Surrogate-model predictions for real and hypothetical materials

Compound & Space group & Method & Result \\
\hline
Ni2AuAg & P4/mmm & ML-r²SCAN & LSPR quality factor −ε′/ε″ (λ = 633 nm) 0.58 \\
Sc2CoInBi & I-4m2 & ML-r2SCAN+rVV10 & 33 component of the elastic stiffness tensor in Voigt notation 134 GPa \\